| crystal | space group | system | method | remark | result |
|---|---|---|---|---|---|
| Zn4BeS5 | I-4m2 | Ir dopant on a Zn site, under the most favorable growth conditions for the defect | ML-r²SCAN with HSE06 band edges | further charges may be stable | formation energy with the Fermi level at midgap 2.09 eV |
| PdGa on β-Ga2O3(001) | - | - | ML-r²SCAN with HSE06 band edges | this method failed a lab check | ΦBn 1.06 eV |
| Ta4VIn | C2/m | - | ML-DFT (r2SCAN) | - | bulk modulus B 171 GPa |
| U3NbSb5 | P63/mcm | - | ML-r²SCAN+rVV10 | - | bulk modulus B 82 GPa |
| β-AlGaO3/β-Al0.75In0.25GaO3 on β-Al0.75In0.25GaO3(010) | - | - | an ML model of a dielectric-dependent hybrid + spin-orbit coupling | this method failed a lab check | Ec(β-Al0.75In0.25GaO3) - Ec(β-AlGaO3) -0.57 eV |
| Ni3Rh2AuSe8 | P-1 | - | ML-hybrid DFT (HSE06) | - | predicted Eg 0.00 eV |
| crystalline RuZn on amorphous Al2O3 | - | - | ML-DFT (r2SCAN) | a learned potential made the glass; this method failed a lab check | WF_eff 4.60 eV |
| glassy Ge0.3Te0.27Se0.43 | - | - | ML-r²SCAN+rVV10 | a learned potential made the glass | mass density ρm 4.66 g/cm³ |
| Nb4Sb4IrPd3 | P42 | (110) surface | ML-DFT (r2SCAN) | - | vacuum work function 4.32 eV |
| ScPO4(100) covered by Cu3Au(111) | - | - | ML-r²SCAN+rVV10 | this method failed a lab check | work of separation 0.61 J m-2 |
| Cu2InAlSe4 | I-4 | - | ML-DD-RSH-CAM with spin-orbit coupling | - | predicted Eg 1.92 eV |
| TaV2–Si(110) interface | - | - | ML-r²SCAN with HSE06 band edges | this method failed a lab check | ΦBn 0.44 eV |